Estimates, from a fitted model

compound | ML-estimated Young's modulus [GPa]
Ti2CSe | 264
ScO1.2B0.8 | 273
Ag2Si7 | 114
Zr3B | 150
Ti3SnSi2 | 207
Sm2BaFe2O7 | 183
Cu2Ti | 145
Zr4TaC4O | 375